| compound | space group | method | remark | result |
|---|---|---|---|---|
| cubic Co2MnSi(110)/cubic BaS(100) interface | - | ML-r2SCAN+rVV10 | this method failed a lab check | work of separation 1.0 J/m^2 |
| CuB2O4 | Pbam | ML-r2SCAN+U | - | bulk modulus B 158 GPa |